Estimates from a network trained on simulations for possibly hypothetical materials:

We ran ML-HSE06 on the (100) face of TlLa5S8 (space group I-4) (from the bulk band edges) and found that its VBM depth below vacuum is 4.8 eV.
We ran ML-HSE06 on the (100) face of Rb3Y(AsO4)2 (space group P21) (from the bulk band edges) and found that its VBM depth below vacuum is 6.4 eV.